Surrogate-model predictions for materials that may not exist (not first-principles results):

ML-r2SCAN+rVV10 run on interface between Al(001) and N-terminated Ti3AlN(001) (remark: this method failed a lab check) finished: W_sep = 2.33 J m⁻²
ML-r2SCAN+rVV10 run on interface between In(101) and CuAlO2(01−12) (remark: this method failed a lab check) finished: W_sep = 0.68 J m⁻²
ML-r2SCAN+rVV10 run on interface between Ir(111) and InTaO4(−111) (remark: this method failed a lab check) finished: W_sep = 1.48 J m⁻²
ML-r2SCAN+rVV10 run on interface between Fe(110) and tetragonal zirconia-structured ZrO2(101) (remark: this method failed a lab check) finished: W_sep = 1.70 J m⁻²
ML-r2SCAN+rVV10 run on Au(001) on NbC(001) (rock salt structure) (remark: this method failed a lab check) finished: W_sep = 1.95 J m⁻²
ML-r2SCAN+rVV10 run on interface between Pt(111) and YF3(001) (remark: this method failed a lab check) finished: W_sep = 0.66 J m⁻²
ML-r2SCAN+rVV10 run on interface between TiN(001) and HfSi2(111) (remark: this method failed a lab check) finished: W_sep = 1.44 J m⁻²
ML-r2SCAN+rVV10 run on interface between Ag(111) and HfC(110) (remark: this method failed a lab check) finished: W_sep = 2.61 J m⁻²
ML-r2SCAN+rVV10 run on interface between Sn(100) and Ti2N(110) (remark: this method failed a lab check) finished: W_sep = 2.71 J m⁻²
ML-r2SCAN+rVV10 run on interface between Rh(111) and LaPO4(001) (remark: this method failed a lab check) finished: W_sep = 0.95 J m⁻²
ML-r2SCAN+rVV10 run on interface between Cu3Au(111) and Sc2O3(110) (remark: this method failed a lab check) finished: W_sep = 1.02 J m⁻²
ML-r2SCAN+rVV10 run on Os(0001) on CaZrO3(001) (orthorhombic perovskite structure) (remark: this method failed a lab check) finished: W_sep = 1.65 J m⁻²
ML-r2SCAN+rVV10 run on interface between Pt3Sn(111) and TaSi2(0001) (remark: this method failed a lab check) finished: W_sep = 3.95 J m⁻²
ML-r2SCAN+rVV10 run on Na(110) on La2SiO5(100) (X1 oxyorthosilicate structure) (remark: this method failed a lab check) finished: W_sep = 0.65 J m⁻²
ML-r2SCAN+rVV10 run on interface between Cu3Au(111) and tetragonal zirconia-structured ZrO2(001) (remark: this method failed a lab check) finished: W_sep = 0.81 J m⁻²
ML-r2SCAN+rVV10 run on interface between NiAl(110) and VSi2(0001) (remark: this method failed a lab check) finished: W_sep = 3.37 J m⁻²
ML-r2SCAN+rVV10 run on interface between AgMg(110) and C-terminated Ti3AlC(111) (remark: this method failed a lab check) finished: W_sep = 2.60 J m⁻²
ML-r2SCAN+rVV10 run on Mo(110) on LaPO4(001) (monazite structure) (remark: this method failed a lab check) finished: W_sep = 1.14 J m⁻²
ML-r2SCAN+rVV10 run on RuAl(110) on MoB(110) (α-MoB structure) (remark: this method failed a lab check) finished: W_sep = 4.14 J m⁻²
ML-r2SCAN+rVV10 run on interface between TiN(001) and NaCl(110) (remark: this method failed a lab check) finished: W_sep = 0.42 J m⁻²
ML-r2SCAN+rVV10 run on interface between Pd(111) and B-terminated TiB2(0001) (remark: this method failed a lab check) finished: W_sep = 4.51 J m⁻²
ML-r2SCAN+rVV10 run on Mg(0001) on Y2O3(110) (bixbyite structure) (remark: this method failed a lab check) finished: W_sep = 0.89 J m⁻²
ML-r2SCAN+rVV10 run on interface between Mg(0001) and SrO(001) (remark: this method failed a lab check) finished: W_sep = 0.61 J m⁻²
ML-r2SCAN+rVV10 run on interface between Tl(0001) and PbO(001) (remark: this method failed a lab check) finished: W_sep = 0.35 J m⁻²